{"formula": "ZnCaPBr", "sg": "P4/nmm, tetragonal", "xc": "ML-r2SCAN", "electronic part of the relative permittivity (εel)": 6.15}
{"formula": "Pa2MgCeO8", "sg": "I-4m2, tetragonal", "xc": "ML-r2SCAN", "electronic part of the relative permittivity (εel)": 5.71}
{"formula": "YCoF6", "sg": "P-1, triclinic", "xc": "ML-r2SCAN+U and HSE06", "electronic part of the relative permittivity (εel)": 2.29}
{"formula": "NaRbB3SbO8", "sg": "Cc, monoclinic", "xc": "ML-HSE06", "electronic part of the relative permittivity (εel)": 2.56}